compound, space group, case, method, remark, result
amorphous silicon lanthanum oxide (Si0.68La0.32O1.84), -, -, an ML model of a learned potential, -, specific mass 3.6 g/cm3
Pt2Rh3, #2, (10-1) surface, ML-r2SCAN, -, H2O adsorption energy using the regularized-restored SCAN (r²SCAN) functional -0.6 eV
Ni9LaSi3, #12, -, ML-r2SCAN, -, bulk modulus 180 GPa
"amorphous P-Sb (41 at.% Sb, balance P)", -, -, ML-r²SCAN+rVV10, a learned potential made the glass, elastic modulus 34 GPa